Machine-learning estimates, not calculations

We ran ML-r²SCAN+rVV10 on cubic scandium monosulfide (100)/orthorhombic rhodium(III) oxide (100) (remark: this method failed a lab check: work of separation) and found that its work of separation is 3.09 J/m².
When orthorhombic indium(I) iodide (111)/yellow thallium iodide (111) is calculated with ML-r²SCAN+rVV10, the work of separation is 0.37 J/m².
We ran ML-r²SCAN+rVV10 on cubic sodium bromide (100)/cubic silver bromide (111) and found that its work of separation is 0.34 J/m².
We ran ML-r²SCAN+rVV10 on Mg(0001) on BaO(110) (rock salt structure) (remark: this method failed a lab check: a work of adhesion's change between two substrates) and found that its work of separation is 1.07 J/m².